Estimated by a model fitted to DFT

We ran estimated r2SCAN+rVV10 on I4/mcm Ni2B(101) covered by Fd-3m ScNi2(100) and found that its W_sep is 4.05 J/m2.
We ran estimated r2SCAN+rVV10 on Imm2 SrSi6N8(010) covered by P2_1 Te2O5(100) and found that its W_sep is 3.42 J/m2.
When Fm-3m Co2MnSi(211) covered by P6_3/mmc Hf2S(10-10) is calculated with estimated r2SCAN+rVV10, the W_sep is 2.62 J/m2.
We ran estimated r2SCAN+rVV10 on Pmmn TaNi3(001) on C2/c Nb2O5(100) (remark: this method failed a lab check: work of separation) and found that its W_sep is 1.58 J/m2.